A fitted model's guesses for real and hypothetical materials (not simulated directly).

| formula | symmetry | case | method | remark | result |
|---|---|---|---|---|---|
| ZrCoSi3 | Cmmm | (010) surface | ML-r2SCAN | - | surface formation energy 2.08 J/m^2 |
| ZnSiP2 | I-42d | Zn migration by the interstitial mechanism, charge: 2, path: the easiest | ML-r2SCAN on a learned potential's paths | - | diffusion energy barrier 0.33 eV |
| Al₆Cd₂MgTe₁₂ | C2/c, no. 15 | - | ML-HSE06 | - | high-frequency relative permittivity 6.76 |
| AgN₂V | Pna2₁, no. 33 | neutral vanadium vacancy (Vac(V)), in the vanadium-rich limit | ML-r2SCAN | - | formation enthalpy 7.49 eV |
| interface of β-AlGa₀.₇₅In₀.₂₅O₃ with β-AlGaO₃ on β-Ga₂O₃(001) | - | - | an ML model of a dielectric-dependent hybrid+SOC | this method failed a lab check | conduction band step from the first layer to the second layer 0.36 eV |
| interface of Ga₀.₅₆₂₅In₀.₄₃₇₅As with ZnS₀.₃₁₂₅Se₀.₅Te₀.₁₈₇₅ on GaAs(110) | - | - | ML-HSE06+SOC | this method failed a lab check | valence band step from the second layer to the first layer 0.93 eV |
| C49-TiSi2 on N-terminated diamond(111) | - | - | ML-r2SCAN | - | interfacial energy 4.35 J/m^2 |
| CoNi₄ | R3̄m, no. 166 | - | ML-r2SCAN | - | ħω_p 6.92 eV |
| interface of Hg₀.₀₆₂₅Zn₀.₉₃₇₅S₀.₁₈₇₅Te₀.₈₁₂₅ with In₀.₂₅Al₀.₆₈₇₅Ga₀.₀₆₂₅As on InP(001) | - | - | ML-HSE06+SOC | this method failed a lab check | valence band step from the second layer to the first layer 0.23 eV |
| Bi₃O₁₂Sc₅ | Ia3̄d, no. 230 | - | ML-r2SCAN | - | low-frequency dielectric constant 51.9 |
| AlGa₂InO₆ | P6₃/mcm, no. 193 | - | ML-HSEsol | - | estimated bandgap energy 4.07 eV |
| monolayer WS2 on Mg(0001) | - | - | ML-r2SCAN+rVV10 | - | unrelaxed work of adhesion 0.46 J/m^2 |
| Li₄P₂Sr | R3̄m, no. 166 | phosphorus-site oxygen (O(P)) | ML-r2SCAN with HSE06 band edges | further charges may be stable | E(0/1+) - E_VBM 1.56 eV |
| Na2CeUTe4 | P2/m | at 300 K | ML-r2SCAN+rVV10 | - | κ_lat without phonon-isotope scattering 2.27 W/mK |
| Sr7La2Ge2O14 | P-1 | - | ML-r2SCAN | - | estimated bandgap energy 3.87 eV |
| Na₂HgO₂(001)/InP(110) interface | - | - | ML-r2SCAN+rVV10 with HSE06 band edges | - | valence band step from the substrate to the film -0.38 eV |
| Al₇AsO₁₄Zn(331) surface | Fd3̄m, no. 227 | - | ML-RPBE | - | RPBE E_ad(HCOO) -1.37 eV |
| Ag5Se2F2 | C2/m | - | ML-r2SCAN | - | modulus of rigidity (G) 9.2 GPa |
| LaAs | F-43m | (111) surface, from the bulk band edges | ML-r2SCAN | - | ionization energy 3.41 eV |
| Sc2Ir5P | Amm2 | - | ML-r2SCAN | - | bulk modulus B 245 GPa |
| SnGe2Si2 | I-4 | - | ML-r2SCAN | - | estimated bandgap energy 0.65 eV |
| AgH₁₅C₁₆O₈ | P2₁/c, no. 14 | - | ML-r2SCAN+rVV10 | - | estimated bandgap energy 2.25 eV |
| Ca₃Cr₄LaMn₂Si₁₀ | R3̄m, no. 166 | - | ML-r2SCAN | - | ħω_p 1.52 eV |
| Mo(Ni) alloy at 750 K | - | - | ML-r2SCAN | - | GB segregation free energy -1.20 eV |
| Mg₇Pt₂Y₃ | R3̄m, no. 166 | - | ML-r2SCAN | - | modulus of rigidity (G) 26.4 GPa |
| Ag₃Ge₃In₄SbTe₁₅ | I4̄, no. 82 | - | ML-r2SCAN+rVV10 | without LO-TO splitting | highest optical phonon frequency at Γ 218 cm⁻¹ |
| AlPSZn | Pna2₁, no. 33 | zinc-site strontium (Sr(Zn)) | an ML model of the study of a defect (r2SCAN, against HSE06's band edges) | further charges may be stable | ΔH_f of the defect at E_F = E_VBM + E_g/2 in its most favorable growth limit 2.17 eV |
| monolayer MoSe2 on 1T-TaS2 | - | - | ML-r2SCAN+rVV10 | - | unrelaxed work of adhesion 0.34 J/m^2 |
| CaGeH₂O₄ | Cc, no. 9 | - | ML-r2SCAN | - | m_e* 0.45 m₀ |
| BaF₈Re | P4/nmm, no. 129 | diffusion of interstitial fluorine, ion charge: -1, path: the easiest | ML-r2SCAN on a learned potential's paths | - | diffusion energy barrier 0.24 eV |
| non-crystalline Ge₈₅Se₁₅ | - | - | ML-r2SCAN+rVV10 | a learned potential made the glass | mass density 5.15 g/cc |
| BrHMnO(101̄) surface | P2₁/m, no. 11 | - | ML-r2SCAN+rVV10 | - | ionization energy 5.52 eV |